Machine-learning estimates, not calculations

YSb(100)/SrSn₂As₂(0001) stack by ML-predicted r²SCAN+rVV10 → work of separation 0.47 J/m²